Approximate values from a learned model for possibly hypothetical materials (not calculations)

ML-r²SCAN+rVV10 gives Fe(110) on MoN(0001) (δ-MoN structure) (remark: this method failed a lab check) a contact angle θ of 60 deg. ML-r²SCAN+rVV10 gives the NbB(010)–TiAl(101) interface (remark: this method failed a lab check) a contact angle θ of 12 deg. ML-r²SCAN+rVV10 gives the IrSi(011)–Cu(001) interface (remark: this method failed a lab check) a contact angle θ of 55 deg. ML-r²SCAN+rVV10 predicts that the TiC(001)–TiN(001) interface (remark: this method failed a lab check) has a contact angle θ of 100 deg. ML-r²SCAN+rVV10 gives the β-gallia-type Ga2O3(010)–Cu3Au(111) interface (remark: this method failed a lab check) a contact angle θ of 93 deg. ML-r²SCAN+rVV10 predicts that the KBr(110)–Pd(001) interface (remark: this method failed a lab check) has a contact angle θ of 131 deg. ML-r²SCAN+rVV10 predicts that the SnO2(110)–Os(0001) interface (remark: this method failed a lab check) has a contact angle θ of 118 deg. ML-r²SCAN+rVV10 predicts that the BP(110)–Al3Sc(111) interface (remark: this method failed a lab check) has a contact angle θ of 67 deg.